| Formula | Theory | Remark | Real part of the refractive index at 633 nm |
|---|---|---|---|
| amorphous In–Zn–Si–O (31.9 at.% In, 5.3 at.% Zn, 3.2 at.% Si and 59.6 at.% O) | ML-r²SCAN with HSE06's shift | a learned potential made the glass; this method failed a lab check | 2.076 |
| amorphous Al35N39H16C10 at 2.000 g/cm³ | ML-r²SCAN with HSE06's shift | a learned potential made the glass; this method failed a lab check | 1.887 |
| amorphous P–Bi–O (25.1 at.% P, 4.8 at.% Bi and 70.1 at.% O) | ML-r²SCAN with HSE06's shift | a learned potential made the glass; this method failed a lab check | 1.681 |
| amorphous Hf37Al30Mg23Ti10 oxide | ML-r²SCAN with HSE06's shift | a learned potential made the glass; this method failed a lab check | 1.930 |
| amorphous Ta–Ba–O (26.5 at.% Ta, 3.6 at.% Ba and 69.9 at.% O) | ML-r²SCAN with HSE06's shift | a learned potential made the glass; this method failed a lab check | 2.060 |
| amorphous Sn56In27Si17 oxide | ML-r²SCAN with HSE06's shift | a learned potential made the glass; this method failed a lab check | 1.980 |
| amorphous Sn–Mg–Ga–Zn–O (20.7 at.% Sn, 10 at.% Mg, 5.4 at.% Ga, 2.3 at.% Zn and 61.7 at.% O) | ML-r²SCAN with HSE06's shift | a learned potential made the glass; this method failed a lab check | 1.970 |
| amorphous Si–Zn–Sr–O (20.9 at.% Si, 9.9 at.% Zn, 8.7 at.% Sr and 60.5 at.% O) | ML-r²SCAN with HSE06's shift | a learned potential made the glass; this method failed a lab check | 1.634 |
| amorphous Al93La7 oxynitride with 69% N | ML-r²SCAN with HSE06's shift | a learned potential made the glass; this method failed a lab check | 2.025 |
| amorphous Lu₃₆Sc₄O₆₀ | ML-r²SCAN with HSE06's shift | a learned potential made the glass; this method failed a lab check | 1.996 |
| amorphous Sn–Al–O (29.1 at.% Sn, 5.1 at.% Al and 65.8 at.% O) | ML-r²SCAN with HSE06's shift | a learned potential made the glass; this method failed a lab check | 2.035 |
| amorphous Na–Zr–Si–La–O (12.7 at.% Na, 11 at.% Zr, 10.2 at.% Si, 6.9 at.% La and 59.2 at.% O) | ML-r²SCAN with HSE06's shift | a learned potential made the glass; this method failed a lab check | 1.815 |
| amorphous Ni61La16Si12Ba11 oxynitride with 39% N | ML-r²SCAN with HSE06's shift | a learned potential made the glass; this method failed a lab check | 2.155 |
| amorphous Hf–Sn–B–O (19.9 at.% Hf, 11.5 at.% Sn, 2.4 at.% B and 66.3 at.% O) | ML-r²SCAN with HSE06's shift | a learned potential made the glass; this method failed a lab check | 2.041 |
| amorphous Ti–B–Ge–Ta–O (16 at.% Ti, 5.7 at.% B, 6 at.% Ge, 5.7 at.% Ta and 66.7 at.% O) | ML-r²SCAN with HSE06's shift | a learned potential made the glass; this method failed a lab check | 2.063 |
| amorphous Sn72As16Sc12 oxide | ML-r²SCAN with HSE06's shift | a learned potential made the glass; this method failed a lab check | 2.029 |
| amorphous Sb40Bi28In24Ti8 oxide | ML-r²SCAN with HSE06's shift | a learned potential made the glass; this method failed a lab check | 2.163 |
| amorphous Ca–Al–O–N (43.9 at.% Ca, 5.4 at.% Al, 48.2 at.% O and 2.5 at.% N) | ML-r²SCAN with HSE06's shift | a learned potential made the glass; this method failed a lab check | 1.878 |
| amorphous Zn–Ta–Hf–Ga–O (11.7 at.% Zn, 9.9 at.% Ta, 8.4 at.% Hf, 6.6 at.% Ga and 63.3 at.% O) | ML-r²SCAN with HSE06's shift | a learned potential made the glass; this method failed a lab check | 2.025 |
| amorphous Ta–Ge–Zr–O (11.6 at.% Ta, 11 at.% Ge, 8.8 at.% Zr and 68.6 at.% O) | ML-r²SCAN with HSE06's shift | a learned potential made the glass; this method failed a lab check | 1.972 |
| amorphous Si45Mg29Al26 oxide | ML-r²SCAN with HSE06's shift | a learned potential made the glass; this method failed a lab check | 1.577 |
| amorphous Ni56B30Mg14 oxide | ML-r²SCAN with HSE06's shift | a learned potential made the glass; this method failed a lab check | 1.803 |
| amorphous Te79Nb21 oxide | ML-r²SCAN with HSE06's shift | a learned potential made the glass; this method failed a lab check | 2.208 |
| amorphous Sc–Al–Ca–O (24.1 at.% Sc, 9.6 at.% Al, 7.9 at.% Ca and 58.4 at.% O) | ML-r²SCAN with HSE06's shift | a learned potential made the glass; this method failed a lab check | 1.943 |